Learned estimates of DFT results for materials that may not exist (not first-principles results).

Al0.6875Ga0.3125As0.25Sb0.75–GaAsSb (37.5% Sb) heterointerface, pseudomorphic on Al0.5Ga0.5As0.25Sb0.75(001)
functional: ML-HSE06 with spin–orbit coupling
remark: this method failed a lab check
CBO (GaAs0.625Sb0.375 − Al0.6875Ga0.3125As0.25Sb0.75): -0.8 eV

In0.5625Al0.4375P/In0.5Ga0.5As0.25P0.75 on GaAs(110)
functional: ML-HSE06 with spin–orbit coupling
remark: this method failed a lab check
CBO (In0.5Ga0.5As0.25P0.75 − In0.5625Al0.4375P): -0.1 eV

HgSe–AlP heterointerface, pseudomorphic on GaAs(001)
functional: ML-HSE06 with spin–orbit coupling
remark: this method failed a lab check
CBO (AlP − HgSe): 1.0 eV

In0.0625Al0.9375As0.3125P0.6875–Al0.75Ga0.25As0.75Sb0.25 heterointerface, pseudomorphic on Si0.25Ge0.75(001)
functional: ML-HSE06 with spin–orbit coupling
remark: this method failed a lab check
CBO (Al0.75Ga0.25As0.75Sb0.25 − In0.0625Al0.9375As0.3125P0.6875): 0.3 eV